Output of a DFT surrogate for known or invented materials (not simulated directly).

Calculations on a β-Ga1.75Al0.25O3/β-Ga2O3 heterostructure on a (001) β-Al0.75In0.5Ga0.75O3 substrate with an ML model of a dielectric-dependent hybrid with spin–orbit coupling (remark: this method failed a lab check) yield a barrier height for electrons going from β-Al0.25Ga1.75O3 to β-Ga2O3 of -0.18 eV.

Calculations on β-Al1.5In0.5O3/β-Al0.5Ga1.5O3 on β-Al0.5Ga1.5O3(010) with an ML model of a dielectric-dependent hybrid with spin–orbit coupling (remark: this method failed a lab check) yield a barrier height for electrons going from β-Al1.5In0.5O3 to β-Al0.5Ga1.5O3 of -0.27 eV.

Calculations on a SrGeO3/BaZrO3 heterostructure on a (001) KTa0.25Nb0.75O3 substrate with an ML model of a dielectric-dependent hybrid with spin–orbit coupling (remark: this method failed a lab check) yield a barrier height for electrons going from SrGeO3 to BaZrO3 of 2.74 eV.

With an ML model of a dielectric-dependent hybrid with spin–orbit coupling, we obtain for K0.5Ag0.5NbO3/KTaO3 on CaSnO3(001) (remark: this method failed a lab check) a barrier height for electrons going from K0.5Ag0.5NbO3 to KTaO3 of 0.59 eV.

With an ML model of a dielectric-dependent hybrid with spin–orbit coupling, we obtain for a β-Al0.75In0.5Ga0.75O3/β-Al1.5In0.25Ga0.25O3 heterostructure on a (001) β-Ga2O3 substrate (remark: this method failed a lab check) a barrier height for electrons going from β-Al0.75In0.5Ga0.75O3 to β-Al1.5In0.25Ga0.25O3 of 0.83 eV.

Calculations on NaSbO3/LaAlO3 on SrTiO3(001) with an ML model of a dielectric-dependent hybrid with spin–orbit coupling (remark: this method failed a lab check) yield a barrier height for electrons going from NaSbO3 to LaAlO3 of 2.82 eV.

With an ML model of a dielectric-dependent hybrid with spin–orbit coupling, we obtain for a SrHfO3/KTaO3 heterostructure on a (001) SrSnO3 substrate (remark: this method failed a lab check) a barrier height for electrons going from SrHfO3 to KTaO3 of -2.35 eV.

With an ML model of a dielectric-dependent hybrid with spin–orbit coupling, we obtain for a β-Ga0.5Al1.5O3/β-Ga1.25Al0.75O3 heterostructure on a (−201) β-Al0.5In0.25Ga1.25O3 substrate (remark: this method failed a lab check) a barrier height for electrons going from β-Al1.5Ga0.5O3 to β-Al0.75Ga1.25O3 of -0.62 eV.

Calculations on a β-Sc2O3/β-Al0.5In0.25Ga1.25O3 heterostructure on a (001) β-AlIn0.5Ga0.5O3 substrate with an ML model of a dielectric-dependent hybrid with spin–orbit coupling (remark: this method failed a lab check) yield a barrier height for electrons going from β-Sc2O3 to β-Al0.5In0.25Ga1.25O3 of -1.07 eV.

Calculations on BaHf0.5Ge0.5O3/LaSc0.5Lu0.5O3 on Ba0.5Pb0.5Sn0.5Ti0.5O3(001) with an ML model of a dielectric-dependent hybrid with spin–orbit coupling (remark: this method failed a lab check) yield a barrier height for electrons going from BaHf0.5Ge0.5O3 to LaSc0.5Lu0.5O3 of 0.58 eV.

Calculations on a NaTaO3/NaNbO3 heterostructure on a (001) KSbO3 substrate with an ML model of a dielectric-dependent hybrid with spin–orbit coupling (remark: this method failed a lab check) yield a barrier height for electrons going from NaTaO3 to NaNbO3 of -0.70 eV.

With an ML model of a dielectric-dependent hybrid with spin–orbit coupling, we obtain for a PbHfO3/BiAlO3 heterostructure on a (001) PbHfO3 substrate (remark: this method failed a lab check) a barrier height for electrons going from PbHfO3 to BiAlO3 of -1.11 eV.

Calculations on a K0.5Ag0.5Ta0.5Nb0.5O3/BaTi0.75Zr0.25O3 heterostructure on a (001) Ba0.5Pb0.5SnO3 substrate with an ML model of a dielectric-dependent hybrid with spin–orbit coupling (remark: this method failed a lab check) yield a barrier height for electrons going from K0.5Ag0.5Ta0.5Nb0.5O3 to BaZr0.25Ti0.75O3 of 0.12 eV.

With an ML model of a dielectric-dependent hybrid with spin–orbit coupling, we obtain for β-In0.5Ga1.5O3/β-Al1.25In0.5Ga0.25O3 on β-Al0.25Ga1.75O3(−201) (remark: this method failed a lab check) a barrier height for electrons going from β-In0.5Ga1.5O3 to β-Al1.25In0.5Ga0.25O3 of 0.79 eV.

With an ML model of a dielectric-dependent hybrid with spin–orbit coupling, we obtain for a β-Ga0.75Al1.25O3/β-Ga1.5Al0.5O3 heterostructure on a (010) β-In0.25Ga1.75O3 substrate (remark: this method failed a lab check) a barrier height for electrons going from β-Al1.25Ga0.75O3 to β-Al0.5Ga1.5O3 of -0.78 eV.

With an ML model of a dielectric-dependent hybrid with spin–orbit coupling, we obtain for β-AlGaO3/β-Al0.5In0.25Ga1.25O3 on β-Al0.75Ga1.25O3(001) (remark: this method failed a lab check) a barrier height for electrons going from β-AlGaO3 to β-Al0.5In0.25Ga1.25O3 of -0.80 eV.

With an ML model of a dielectric-dependent hybrid with spin–orbit coupling, we obtain for a β-In0.25Al0.75GaO3/β-Al0.5In0.25Ga1.25O3 heterostructure on a (−201) β-Al0.25Ga1.75O3 substrate (remark: this method failed a lab check) a barrier height for electrons going from β-Al0.75In0.25GaO3 to β-Al0.5In0.25Ga1.25O3 of -0.25 eV.

Calculations on a NaTaO3/SrSnO3 heterostructure on a (001) KNbO3 substrate with an ML model of a dielectric-dependent hybrid with spin–orbit coupling (remark: this method failed a lab check) yield a barrier height for electrons going from NaTaO3 to SrSnO3 of -0.07 eV.

Calculations on a PbTi0.5Zr0.5O3/Na0.5K0.5TaO3 heterostructure on a (001) KNbO3 substrate with an ML model of a dielectric-dependent hybrid with spin–orbit coupling (remark: this method failed a lab check) yield a barrier height for electrons going from PbZr0.5Ti0.5O3 to K0.5Na0.5TaO3 of -0.32 eV.

With an ML model of a dielectric-dependent hybrid with spin–orbit coupling, we obtain for a β-Al0.25In0.25Ga1.5O3/β-Ga0.5Al1.5O3 heterostructure on a (001) β-Al1.25In0.25Ga0.5O3 substrate (remark: this method failed a lab check) a barrier height for electrons going from β-Al0.25In0.25Ga1.5O3 to β-Al1.5Ga0.5O3 of 1.34 eV.

Calculations on a BaGe0.25Hf0.75O3/BaSn0.5Zr0.5O3 heterostructure on a (001) BaZr0.5Sn0.5O3 substrate with an ML model of a dielectric-dependent hybrid with spin–orbit coupling (remark: this method failed a lab check) yield a barrier height for electrons going from BaHf0.75Ge0.25O3 to BaZr0.5Sn0.5O3 of 0.62 eV.

With an ML model of a dielectric-dependent hybrid with spin–orbit coupling, we obtain for CaSnO3/KTa0.75Nb0.25O3 on SrZr0.25Sn0.75O3(001) (remark: this method failed a lab check) a barrier height for electrons going from CaSnO3 to KTa0.75Nb0.25O3 of -0.53 eV.

Calculations on Ba0.5Pb0.5HfO3/KNbO3 on YInO3(001) with an ML model of a dielectric-dependent hybrid with spin–orbit coupling (remark: this method failed a lab check) yield a barrier height for electrons going from Ba0.5Pb0.5HfO3 to KNbO3 of -1.69 eV.

Calculations on a PbHfO3/PbTi0.5Hf0.5O3 heterostructure on a (001) NdScO3 substrate with an ML model of a dielectric-dependent hybrid with spin–orbit coupling (remark: this method failed a lab check) yield a barrier height for electrons going from PbHfO3 to PbHf0.5Ti0.5O3 of -0.14 eV.

Calculations on a SrSnO3/BaGe0.75Ti0.25O3 heterostructure on a (001) SrZr0.75Sn0.25O3 substrate with an ML model of a dielectric-dependent hybrid with spin–orbit coupling (remark: this method failed a lab check) yield a barrier height for electrons going from SrSnO3 to BaTi0.25Ge0.75O3 of -0.53 eV.

Calculations on a KSb0.25Nb0.75O3/SrZrO3 heterostructure on a (001) Sr0.5Pb0.5TiO3 substrate with an ML model of a dielectric-dependent hybrid with spin–orbit coupling (remark: this method failed a lab check) yield a barrier height for electrons going from KNb0.75Sb0.25O3 to SrZrO3 of 2.59 eV.

With an ML model of a dielectric-dependent hybrid with spin–orbit coupling, we obtain for a PbTiO3/LaGaO3 heterostructure on a (001) K0.5Na0.5NbO3 substrate (remark: this method failed a lab check) a barrier height for electrons going from PbTiO3 to LaGaO3 of 2.09 eV.

With an ML model of a dielectric-dependent hybrid with spin–orbit coupling, we obtain for SrHfO3/LaScO3 on BiSc0.75In0.25O3(001) (remark: this method failed a lab check) a barrier height for electrons going from SrHfO3 to LaScO3 of 0.26 eV.

With an ML model of a dielectric-dependent hybrid with spin–orbit coupling, we obtain for a LaY0.75Al0.25O3/LaSc0.75Ga0.25O3 heterostructure on a (001) KTaO3 substrate (remark: this method failed a lab check) a barrier height for electrons going from LaAl0.25Y0.75O3 to LaGa0.25Sc0.75O3 of -0.32 eV.

Calculations on SrHfO3/SrSnO3 on BaZr0.5Ti0.5O3(001) with an ML model of a dielectric-dependent hybrid with spin–orbit coupling (remark: this method failed a lab check) yield a barrier height for electrons going from SrHfO3 to SrSnO3 of -2.48 eV.

With an ML model of a dielectric-dependent hybrid with spin–orbit coupling, we obtain for a β-Al0.5In0.25Ga1.25O3/β-In0.5Al0.5GaO3 heterostructure on a (010) β-Al0.25In0.25Ga1.5O3 substrate (remark: this method failed a lab check) a barrier height for electrons going from β-Al0.5In0.25Ga1.25O3 to β-Al0.5In0.5GaO3 of -0.30 eV.

With an ML model of a dielectric-dependent hybrid with spin–orbit coupling, we obtain for β-Al0.5In0.25Ga1.25O3/β-Al1.5In0.25Ga0.25O3 on β-AlGaO3(001) (remark: this method failed a lab check) a barrier height for electrons going from β-Al0.5In0.25Ga1.25O3 to β-Al1.5In0.25Ga0.25O3 of 0.72 eV.